A fitted model's guesses

Task: estimate the ML-r2SCAN result for CoNi2InC [P4/mmm].
Answer: interband ε2 (0.75 eV) 29.3

Q: What does ML-r2SCAN give for Ca₄Fe₂H₁₂Kr [Fm-3m]?
A: The hole density of states mass is 28.8 m_e.

Task: estimate the ML-r2SCAN result for Ti₂Zn₄Au₃ intermetallic [Cmmm].
Answer: plasmonic quality −ε1/ε2 at 633 nm 0.10

Q: What does ML-r2SCAN give for Nd₆Pa₄Mn₃Ni₂P₅ [P2₁/m]?
A: The absorption of a small sphere in water (400 to 700 nm) is 14.8 μm²/μm³.

Q: What does ML-r2SCAN give for La₃Au₂Sn₃ intermetallic [Cmcm]?
A: The states at Fermi level with spin-orbit coupling is 0.466 per eV per atom.

Q: What does ML-r2SCAN give for La₁₅RuO₁₆Se₄S₈ [P-1]?
A: The reflectance below the gap is 0.177.

Q: What does ML-r2SCAN+rVV10 give for Ge₁₂H₈N₄Rh₉ [P-1]?
A: The cohesive energy is 4.52 eV/atom.

Q: What does ML-r2SCAN give for Fe₃Co₈ZnGa₄ intermetallic [Pm-3m]?
A: The reflectance (550 nm) is 58.8 %.

Task: estimate the ML-r2SCAN result for CaZr₂Mg₃ intermetallic [P4/mmm].
Answer: resistivity times mean free path along best axis 22.5 ×10⁻¹⁶ Ω m²

Task: estimate the ML-r2SCAN+U shifted to the HSE06 gap result for Ni2Pt3O8 [C2/m].
Answer: birefringence at 589 nm 0.206

Task: estimate the ML-r2SCAN+rVV10 with HSE06 band edges result for a hexagonal ZnO(0001)B/orthorhombic CaNb₂O₄(010) junction.
Answer: conduction offset (film less substrate) -2.16 eV

Q: What does ML-HSE06 with spin–orbit coupling give for the In₀.₈₇₅Al₀.₁₂₅As₀.₀₆₂₅P₀.₉₃₇₅/In₀.₇₅Ga₀.₂₅P heterojunction, strained to GaAs (001)?
A: The estimated first layer's gap is 1.63 eV.

Task: estimate the ML-r2SCAN result for Zn₇HfPO₄N₅ [P-1] (at 300 K).
Answer: lattice thermal conductivity (c) 5.9 W/(m K)

Q: What does ML-r2SCAN+U shifted to the HSE06 gap give for BFeTeO₆ [P-31c]?
A: The refractive index at 589 nm (along c) is 2.08.

Q: What does ML-r2SCAN give for YMn3GaFe5Pt6 [P21/m]?
A: The net magnetic moment is 0.793 μB/atom.

Q: What does ML-r2SCAN give for Ti5Pt6Ni [Immm]?
A: The elastic constant (C33) is 330 GPa.